Wherever a method is named below, the value is a machine-learned estimate of what it would give, not a calculation or measurement. Some random noise has been added.

According to ML-HSE06, the binding energy (positive if they attract) (between neutral defects) for Fe on Si's site next to interstitial Cl in 4H-SiC (P63mc) equals about 2.8 eV.
Evaluating the complex binding energy for neutral pair from neutral constituents (positive = bound) for Si on O's site next to interstitial vanadium in Cu2O (Pn-3m) with ML-HSE06 gives 1.15 eV.
The binding energy (positive if they attract) (between neutral defects) for Te on O's site next to interstitial S in monoclinic ZrO2 (P21/c), according to ML-HSE06, is 1.7 eV.
Our ML-HSE06 estimate of the binding energy (energy released when two neutral defects form a neutral pair) for a pair of adjacent defects in monolayer MoSe$_{2}$ comprising phosphorus substituting for Mo and tellurium occupying one Se site is 0.5 eV.
In ML-HSE06, the complex binding energy for neutral pair from neutral constituents (energy released on pairing) associated with the N-S pair (Nᵢ–Sᵢ) in β-Si₃N₄ is 3.37 eV.
ML-HSE06 predicts the binding energy (cost of moving the two defects far apart, all species neutral) for the first-neighbour pair formed by the antimony-on-Mo substitution and antimony substituting for Te in monolayer MoTe$_{2}$ to be 0.5 eV.
